Approximate values from a learned model for materials that may not exist

When PbMgWF<sub>7</sub> (P2<sub>1</sub>/c) is calculated with ML-r2SCAN+U, the conduction-band effective mass is 0.90 mₑ.